These calculated values have been blurred a little, so none is exact

compound & case & method & remark & energy of the 0/-2 transition above the valence band top [eV] \\
\hline
monoclinic ZrO2 & 1NN complex of one O atom in an interstitial position with a single O interstitial & approximate HSE06 & O_i–O_i(0) is lower with its parts further apart & 2.31 \\